Predictions of a model fitted to DFT for known or invented materials (not simulated directly):

Rh3Nb2MgAs3 (Cc) was studied in ML-r2SCAN shifted to the HSE06 gap, where its refractive index n (λ = 589 nm) equals 5.35.
CuKAsO4 (I-4) was studied in ML-r2SCAN shifted to the HSE06 gap, where its refractive index n (λ = 589 nm) equals 1.73.
Within ML-r2SCAN+rVV10 shifted to the HSE06 gap, Ta2Hf2BaO10 (P2_1/c) is found to have a refractive index n (λ = 589 nm) of 2.07.
C5H5AuClOP (Fdd2) was studied in ML-r2SCAN+rVV10 shifted to the HSE06 gap, where its refractive index n (λ = 589 nm) equals 1.98.
Within ML-r2SCAN+U+rVV10 shifted to the HSE06 gap, CdH2Cl2 (I-43m) is found to have a refractive index n (λ = 589 nm) of 1.74.
C3H9Al3NO14P3 (Cc) was studied in ML-r2SCAN+rVV10 shifted to the HSE06 gap, where its refractive index n (λ = 589 nm) equals 1.57.
Within ML-r2SCAN+U+rVV10 shifted to the HSE06 gap, MnNF2 (P4_2/m) is found to have a refractive index n (λ = 589 nm) of 1.63.
KNIn2H6 (R3) was studied in ML-r2SCAN shifted to the HSE06 gap+SOC, where its refractive index n (λ = 589 nm) equals 2.36.
Within ML-r2SCAN+rVV10 shifted to the HSE06 gap, AuCeRbS3 (Cmcm) is found to have a refractive index n (λ = 589 nm) of 3.28.
C13H10BrF5O8 (P1) was studied in ML-r2SCAN+rVV10 shifted to the HSE06 gap, where its refractive index n (λ = 589 nm) equals 1.64.
Within ML-r2SCAN+U shifted to the HSE06 gap, TbSmCr2O8 (C2/m) is found to have a refractive index n (λ = 589 nm) of 2.19.
Within ML-r2SCAN shifted to the HSE06 gap, Ni11V6GeO28 (P-1) is found to have a refractive index n (λ = 589 nm) of 2.32.
Sn3Ga2Ge3P2O20 (P-42_1m) was studied in ML-r2SCAN shifted to the HSE06 gap, where its refractive index n (λ = 589 nm) equals 1.87.
Within ML-r2SCAN+U shifted to the HSE06 gap, GePdF6 (R-3) is found to have a refractive index n (λ = 589 nm) of 1.57.
Within ML-r2SCAN shifted to the HSE06 gap, AcAlF6 (R-3m) is found to have a refractive index n (λ = 589 nm) of 1.51.
Within ML-r2SCAN+rVV10 shifted to the HSE06 gap, AsW2N3O14 (P21/c) is found to have a refractive index n (λ = 589 nm) of 1.94.
C14H4N2O8Pb2 (P4_2/mnm) was studied in ML-r2SCAN+rVV10 shifted to the HSE06 gap, where its refractive index n (λ = 589 nm) equals 2.01.
Within ML-r2SCAN shifted to the HSE06 gap, Pu2LiCs3O6 (C2/m) is found to have a refractive index n (λ = 589 nm) of 2.03.
Within ML-r2SCAN shifted to the HSE06 gap, Ba3H2As4O14 (C2/c) is found to have a refractive index n (λ = 589 nm) of 1.71.
BaAlBrCl4 (C2/m) was studied in ML-r2SCAN+rVV10 shifted to the HSE06 gap, where its refractive index n (λ = 589 nm) equals 1.72.
Ca2GeCl8 (C2/m) was studied in ML-r2SCAN shifted to the HSE06 gap, where its refractive index n (λ = 589 nm) equals 1.77.
NpLi2K2Se4 (C2/m) was studied in ML-r2SCAN+rVV10 shifted to the HSE06 gap, where its refractive index n (λ = 589 nm) equals 2.40.
Within ML-r2SCAN shifted to the HSE06 gap, Tl2NpCl3Sr3 (Amm2) is found to have a refractive index n (λ = 589 nm) of 2.99.
VBa2Br6 (P2_1/c) was studied in ML-r2SCAN+U+rVV10 shifted to the HSE06 gap, where its refractive index n (λ = 589 nm) equals 1.89.